Machine-learning estimates, not calculations

- monoclinic ZrO₂ (P2₁/c), (Liᵢ–Mo_Zr) defect complex: surrogate DFT-HSE06 (remark: shallow levels aren't counted) (-1/0) thermodynamic transition level below the conduction band edge 0.18 eV
- 4H-SiC (P6₃mc), (Feᵢ–Ge_Si) defect complex: ML-predicted DFT-HSE06 (remark: shallow levels aren't counted) (+1/+2) thermodynamic transition level below the conduction band edge 2.78 eV